Predictions of a model fitted to DFT for possibly hypothetical materials (not calculations):

With ML-r²SCAN, we obtain for NbNi4Au (F-43m) a solar energy absorption of an opaque layer of 34.3 %.
Calculations on tetragonal ordered YSe0.8S0.2 (I4/mmm, tetragonal) with ML-r²SCAN yield a solar energy absorption of an opaque layer of 32.5 %.
Calculations on tetragonal SrIrPtGe2 (P4/nmm, tetragonal) with ML-r²SCAN yield a solar energy absorption of an opaque layer of 40.9 %.
Calculations on rhombohedral Ta2V3Nb (R-3m, rhombohedral) with ML-r²SCAN yield a solar energy absorption of an opaque layer of 38.0 %.
Calculations on rhombohedral LaInAgPdRh3 (R3m, rhombohedral) with ML-r²SCAN yield a solar energy absorption of an opaque layer of 38.9 %.
With ML-r²SCAN, we obtain for tetragonal SrAu2GaSn (I-4m2, tetragonal) a solar energy absorption of an opaque layer of 32.4 %.
With ML-r²SCAN, we obtain for monoclinic InMn2O4 (C2/m, monoclinic) a solar energy absorption of an opaque layer of 77.8 %.
Calculations on YZn2 (P6/mmm) with ML-r²SCAN yield a solar energy absorption of an opaque layer of 37.0 %.
Calculations on Sc4MgZnGa2 (R-3m) with ML-r²SCAN yield a solar energy absorption of an opaque layer of 45.7 %.
With ML-r²SCAN, we obtain for Ti2Pd9Bi (P4/mmm) a solar energy absorption of an opaque layer of 37.2 %.
Calculations on monoclinic Ta8V3 (C2/m, monoclinic) with ML-r²SCAN yield a solar energy absorption of an opaque layer of 37.7 %.
With ML-r2SCAN+rVV10, we obtain for monoclinic IrWSe5 (P2_1, monoclinic) a solar energy absorption of an opaque layer of 62.9 %.
Calculations on tetragonal La5Zn2Al (I4/mcm, tetragonal) with ML-r²SCAN yield a solar energy absorption of an opaque layer of 33.7 %.
Calculations on TmMg2 Laves phase with ML-r²SCAN yield a solar energy absorption of an opaque layer of 33.5 %.
Calculations on monoclinic Hf3Zr2N4 (C2/m, monoclinic) with ML-r²SCAN yield a solar energy absorption of an opaque layer of 39.0 %.
Calculations on tetragonal Pt7GeBi2 (I4/mmm, tetragonal) with ML-r²SCAN yield a solar energy absorption of an opaque layer of 35.1 %.